{"compound": "Mg3ZrScC", "space_group": "P-62m", "method": "ML-DFT (r2SCAN)", "ρ(300 K) [μΩ cm]": 29.9}
{"compound": "Mg13Sn3B7", "space_group": "P-3", "method": "ML-DFT-PBEsol", "ρ(300 K) [μΩ cm]": 23.2}
{"compound": "SrFeGe3", "space_group": "I4mm", "method": "ML-DFT (r2SCAN)", "ρ(300 K) [μΩ cm]": 42.5}
{"compound": "Pd2SeS", "space_group": "P42", "method": "ML-DFT (r2SCAN)", "ρ(300 K) [μΩ cm]": 58}
{"compound": "Ti9P2Pd4", "space_group": "R-3", "method": "ML-PBEsol+SOC", "ρ(300 K) [μΩ cm]": 157}
{"compound": "Sc6P3Se2S", "space_group": "C2/m", "method": "ML-DFT (r2SCAN)", "ρ(300 K) [μΩ cm]": 20.7}
{"compound": "HfZr3Cu4", "space_group": "P4mm", "method": "ML-PBEsol+SOC", "ρ(300 K) [μΩ cm]": 38.2}
{"compound": "W3N", "space_group": "Cm", "method": "ML-PBEsol+SOC", "ρ(300 K) [μΩ cm]": 33.1}